B4C(010) [Cm] contacted by LiPb(01-12) [R-3m] by ML-r²SCAN+rVV10 with HSE06 band edges (remark: this method failed a lab check) → n-type Schottky barrier height 2.21 eV
SrBTlSe4 in #125 by ML-r²SCAN and r²SCAN+rVV10 → εs 15.2